Crystal  Symmetry  Functional  mh* (ab plane) [m_0]
CdRb₂GeS₄  I4̄  ML-r2SCAN+rVV10  1.8
V₉O₂₅As  I4̄  ML-r²SCAN  4